# Approximate values from a learned model for materials that may not exist (not calculations)

Q: What does ML-HSE06 on a learned potential's paths give for interstitial Ba diffusion in Ba2Si2Te (No. 227) (ion charge: 1, path: the easiest)?
A: The E_m is 0.5 eV.

Q: What does ML-DFT-r2SCAN give for LaPb3 in contact with GaAs(110)?
A: The interfacial energy is 0.1 J/m².

Task: estimate the ML model of a dielectric-dependent hybrid with spin–orbit coupling result for the SrSnO3–SrZrO3 heterointerface grown on SrTiO3(001) (remark: this method failed a lab check).
Answer: VBM of SrSnO3 relative to SrZrO3 -0.3 eV

Q: What does ML-r2SCAN+rVV10 give for MnTe2 (2L) (remark: this method failed a lab check)?
A: The work of adhesion (W_ad) is 0.38 J/m².

Task: estimate the ML-DFT-r2SCAN result for a (101) slab of La5Sc3 intermetallic (No. 65).
Answer: E_surf 0.8 J/m²

Task: estimate the ML-DFT-r2SCAN result for amorphous Si0.7Al0.3OxNy (N/(N+O) = 0.09) (remark: a learned potential made the glass).
Answer: predicted energy gap including band tails 4.2 eV

Task: estimate the ML-r2SCAN+rVV10 result for bilayer WLi2S4 (remark: this method failed a lab check).
Answer: work of adhesion (W_ad) 0.18 J/m²

Q: What does ML-DFT-r2SCAN give for the cesium dysprosium molybdenum oxide CsDyMo2O8 (No. 13)?
A: The K_0 is 40 GPa.

Q: What does ML-DFT-r2SCAN give for Hf3Mn3NiMo4Ir2 (No. 139)?
A: The enthalpy of formation is -0.3 eV atom⁻¹.

Q: What does ML-r2SCAN+rVV10 with HSE06 band edges give for Cmc21 Si2N2O(110) on Pna21 LiB3O5(210)?
A: The VBM of Si2N2O relative to LiB3O5 is 1.7 eV.

Q: What does ML-DFT-r2SCAN give for a (112) slab of niobium rhodium silicide Nb3Rh4Si (No. 139)?
A: The vacuum work function is 4.1 eV.

Task: estimate the ML-RPBE result for a (201) slab of RuPtGa8 intermetallic (No. 21).
Answer: RPBE ΔE_ads(*H) -0.1 eV

Task: estimate the ML-DFT-r2SCAN result for Gd3Si5 in contact with diamond(001).
Answer: interfacial energy 3.8 J/m²

Q: What does ML-r2SCAN+U give for Zn6CrO8Br (No. 69)?
A: The modulus of rigidity (G) is 46 GPa.

Task: estimate the ML-r2SCAN+rVV10 result for amorphous Ga26Se31Ta43 (remark: a learned potential made the glass).
Answer: ρ 10.1 g/cc

Task: estimate the ML-r2SCAN with HSE06 band edges result for Ti3Ga in contact with SiGe(001) (remark: this method failed a lab check).
Answer: n-type barrier height 0.5 eV